Predictions of a model fitted to DFT for materials that may not exist.

compound, space group, theory, long-wavelength refractive-index anisotropy
Rb1 S4 Si1 Y1, "P21, monoclinic", ML-r²SCAN shifted to the HSE06 gap, 0.081